Source of all values: a machine-learned model estimating the named method's output, not calculations or measurements. Some random noise has been added.

According to ML-predicted HSE, the binding energy of the added interstitial for the Co_i defect trapped by a cluster of four Se substituted next to a vacancy in diamond-cubic Ge (Fd-3m) (remark: all defects neutral) equals 1.30 eV.
System: As on Ga's site next to interstitial Al in zinc-blende GaP (F-43m); functional: ML-predicted HSE; Eb (neutral pair from neutral constituents, > 0 is attractive): about 1.4 eV.
For the binding energy of the complex for neutral pair from neutral constituents (> 0 is attractive) of the Ru-As pair (Ru_i–As_S) in zinc-blende ZnS (F-43m), ML-predicted HSE yields 3.3 eV.
Note on Li2O(110) coated with Pt(001), with 3.4e14 Cl atoms per square centimetre at the boundary (remark: this method failed a lab check: a work of adhesion's change between two substrates): work of separation (relaxed, with the impurity staying on whichever surface gives the lower energy) with ML-predicted r2SCAN+rVV10 is 0.6 J/m2.
For the complex formed by interstitial Cr and interstitial Zn in hexagonal La2O3 (P-3m1, no. 164), the complex binding energy for neutral pair from neutral constituents (> 0 is attractive) expected from ML-predicted HSE is about 0.7 eV.
When Sb(0001) in contact with Mo-terminated SrMoO3(001) across an interface containing Cl at an areal density of 11.2 nm^-2 (remark: not checked against measurements) is treated with ML-predicted r²SCAN, the work of separation is 0.8 J/m2.
